Estimates for ideal, clean interfaces

I-42d AgAlS2(110) on I-42m Cu2HgGeS4(110) by ML-predicted r2SCAN+rVV10 -> ideal work of separation (W_sep) 0.98 J/m²
film of bcc V(100) on bcc Mo(110) by ML-predicted r2SCAN+rVV10 -> ideal work of separation (W_sep) 4.75 J/m²